W(111)/α-In2Se3 monolayer (octahedral In down) junction / ML-r2SCAN+rVV10 / unrelaxed interfacial cleavage energy 4.30 J/m2
Pb2Ca2SrLi2S4Se2 (#166) / ML-r2SCAN+rVV10 / static relative permittivity 29.7